Estimates, from a fitted model

# ML-estimated Debye characteristic temperature [kelvin]; ML-estimated bulk modulus [GPa]
CeAlAu 210 80
SrNd₂O₄ 380 108
ZrMnSi 480 143
YGaP 340 77
CeB₅Pt₃ 370 205
Be₀.₈₅Sb₀.₁₅ 630 92
GdPtNi₂ 270 140
Zr₆Co₆C 340 164